Surrogate-model predictions

According to estimated r²SCAN+rVV10, a film of CoPt(001) on LaTaO4(100) (remark: this method failed a lab check: work of separation) has an interface separation energy of 1.24 J/m2.

According to estimated r²SCAN+rVV10, Pm-3m CsBr(100) on Pnnm OsP2(101) has an interface separation energy of 0.46 J/m2.

At the estimated r²SCAN+rVV10 level, Na(110) on top of WSi2(110) (molybdenum disilicide structure) (remark: this method has passed no lab check, and failed one on pairs that react) shows a work of interfacial separation per unit area of 1.37 J/m2.

At the estimated r²SCAN+rVV10 level, a film of SmRh(100) on Nd2O3(0001) (remark: this method failed a lab check: work of separation) shows an interface separation energy of 1.69 J/m2.

At the estimated r²SCAN+rVV10 level, a film of NiB(111) on NdOBr(001) (remark: this method failed a lab check: work of separation) shows an interface separation energy of 0.29 J/m2.

According to estimated r²SCAN+rVV10, a film of YF3(010) on ScNiSb(110) has an interface separation energy of 0.66 J/m2.

At the estimated r²SCAN+rVV10 level, a film of Fe3Si(110) on cubic La2O3(110) (remark: this method failed a lab check: work of separation) shows an interface separation energy of 1.46 J/m2.

According to estimated r²SCAN+rVV10, a film of AgLaOS(001) on RbGeI3(100) has an interface separation energy of 0.64 J/m2.

According to estimated r²SCAN+rVV10, a film of ScS(100) on InI(010) (remark: this method failed a lab check: work of separation) has an interface separation energy of 0.5 J/m2.

According to estimated r²SCAN+rVV10, a film of CuAu3(110) on hexagonal La(0001) has an interface separation energy of 3.38 J/m2.

At the estimated r²SCAN+rVV10 level, Al3Sc(111) on top of YPO4(100) (zircon structure) (remark: this method failed a lab check: a work of adhesion's change between two substrates) shows a work of interfacial separation per unit area of 0.84 J/m2.

At the estimated r²SCAN+rVV10 level, a film of Cu3NbS4(110) on CaTiO3(001) shows an interface separation energy of 0.93 J/m2.

At the estimated r²SCAN+rVV10 level, a film of HfSi(001) on bcc W(111) shows an interface separation energy of 3.88 J/m2.

At the estimated r²SCAN+rVV10 level, Fm-3m CoO(100) on F-43m GaSb(110) shows an interface separation energy of 0.58 J/m2.

At the estimated r²SCAN+rVV10 level, P-3m1 SiTe2(10-10) on P213 RhSi(100) shows an interface separation energy of 0.97 J/m2.

According to estimated r²SCAN+rVV10, a film of YGe(001) on V3B2(201) has an interface separation energy of 2.77 J/m2.

According to estimated r²SCAN+rVV10, a film of BaZrO3(100) on Cu2CdSiTe4(001) has an interface separation energy of 0.83 J/m2.

According to estimated r²SCAN+rVV10, a film of TaRu(101) on CdZnTe2(112) [zincblende (110)] (remark: this method failed a lab check: work of separation) has an interface separation energy of 1.89 J/m2.

According to estimated r²SCAN+rVV10, I4/mcm Hf2Si(101) on P-3m1 HfS2(0001) (remark: this method failed a lab check: work of separation) has an interface separation energy of 1.26 J/m2.

At the estimated r²SCAN+rVV10 level, a film of ZrRu(110) on HoNiSb(110) (remark: this method failed a lab check: work of separation) shows an interface separation energy of 3.15 J/m2.

At the estimated r²SCAN+rVV10 level, a film of Cu2CdGeTe4(001) on Ba2SnO4(001) shows an interface separation energy of 0.74 J/m2.

At the estimated r²SCAN+rVV10 level, Hf(0001) on top of TiAl-terminated Ti3AlN(111) (antiperovskite structure) (remark: this method has passed no lab check, and failed one on pairs that react) shows a work of interfacial separation per unit area of 3.95 J/m2.

At the estimated r²SCAN+rVV10 level, I4/mmm WSi2(110) on P-31m PbSb2O6(11-20) (remark: this method failed a lab check: work of separation) shows an interface separation energy of 2.43 J/m2.

According to estimated r²SCAN+rVV10, I-42d AgInS2(101) on I222 Ag2BaSnS4(100) has an interface separation energy of 0.64 J/m2.